Learned estimates of DFT results for materials that may not exist (not simulated directly):

According to ML-r2SCAN, amorphous SiO2/HfO2 with an oxide layer of 75% Yb and 25% Lu (remark: a learned potential made the glass; this method failed a lab check; the HfO2 is largely crystalline) has a V_th shift of -0.262 V.